Estimated by a model fitted to DFT

{"formula": "P4/mmm BaNb4O6(001) on Fdd2 Sr3P4(100)", "xc": "ML-r2SCAN+rVV10", "remark": "this method failed a lab check: work of separation", "W_sep [J/m²]": 0.7}
{"formula": "Cu3Au(111) [Pm-3m] on a BaI2(001) [Pnma] substrate", "xc": "ML-r2SCAN+rVV10", "remark": "this method failed a lab check: work of separation", "W_sep [J/m²]": 0.7}